In₃Pt₁₂Nb [P4/mmm] by ML-r2SCAN → reflectivity for light of wavelength 650 nm 64 %